Estimated by a model fitted to DFT

ML-predicted r2SCAN+rVV10 run on film of Pb(111) on LaZn5(0001) finished: W_sep = 1.7 J/m²
ML-predicted r2SCAN+rVV10 run on film of PbS(100) on CoF2(100) finished: W_sep = 0.4 J/m²
ML-predicted r2SCAN+rVV10 run on film of InN(10-10) on Sr3P4(100) finished: W_sep = 1.4 J/m²
ML-predicted r2SCAN+rVV10 run on film of HgIn(11-20) on PrMg(100) finished: W_sep = 2.2 J/m²
ML-predicted r2SCAN+rVV10 run on film of Ba3In2O6(001) on LaAsTe(100) finished: W_sep = 1.1 J/m²
ML-predicted r2SCAN+rVV10 run on Fm-3m DyH2(110) on Fm-3m K2S(111) (remark: this method failed a lab check: work of separation) finished: W_sep = 0.4 J/m²
ML-predicted r2SCAN+rVV10 run on Pt(111) on TiC(001) (remark: this method has passed no lab check, and failed one on pairs that react) finished: W_sep = 3.2 J/m²
ML-predicted r2SCAN+rVV10 run on film of tetragonal ZrO2(001) on ZnAl2O4(100) finished: W_sep = 2.6 J/m²
ML-predicted r2SCAN+rVV10 run on film of NaCl(100) on BaTe(100) finished: W_sep = 0.3 J/m²
ML-predicted r2SCAN+rVV10 run on film of Ca3PN(110) on BP(100) finished: W_sep = 1.3 J/m²
ML-predicted r2SCAN+rVV10 run on NiAl(110) on YF3(001) (remark: this method failed a lab check: a work of adhesion's change between two substrates) finished: W_sep = 0.6 J/m²
ML-predicted r2SCAN+rVV10 run on film of LuN(100) on TiS3(10-1) finished: W_sep = 1 J/m²
ML-predicted r2SCAN+rVV10 run on Pb(111) on CeO2(111) (remark: this method failed a lab check: a work of adhesion's change between two substrates) finished: W_sep = 0.7 J/m²
ML-predicted r2SCAN+rVV10 run on film of Mg(0001) on Mn3Ga(001) finished: W_sep = 2.2 J/m²
ML-predicted r2SCAN+rVV10 run on film of FeNi3(110) on Ni3Sn4(20-1) finished: W_sep = 3.3 J/m²
ML-predicted r2SCAN+rVV10 run on P63/mmc TaS2(0001) on Cmcm ScSi(001) finished: W_sep = 1.4 J/m²
ML-predicted r2SCAN+rVV10 run on film of KN3(001) on Cs2GeF6(110) finished: W_sep = 0.3 J/m²
ML-predicted r2SCAN+rVV10 run on Immm Nb3B4(101) on P63/mmc Ho(10-11) finished: W_sep = 4 J/m²
ML-predicted r2SCAN+rVV10 run on Cu3Au(111) on MoC(10−10) (tungsten carbide structure) (remark: this method has passed no lab check, and failed one on pairs that react) finished: W_sep = 3.3 J/m²
ML-predicted r2SCAN+rVV10 run on Pbcn FeAl3Si2(001) on P4/nmm LaCuOSe(100) (remark: this method failed a lab check: work of separation) finished: W_sep = 1.8 J/m²
ML-predicted r2SCAN+rVV10 run on film of Ti5Te4(100) on Ni2Ge(001) finished: W_sep = 1.6 J/m²
ML-predicted r2SCAN+rVV10 run on P4/mbm Ta3B2(100) on I4/m Ti5Se4(110) finished: W_sep = 1.9 J/m²
ML-predicted r2SCAN+rVV10 run on film of CaI2(0001) on TiO2(100) [P4_2/mnm] finished: W_sep = 0.2 J/m²
ML-predicted r2SCAN+rVV10 run on film of Pt(100) on Ta4AlC3(0001) finished: W_sep = 6.6 J/m²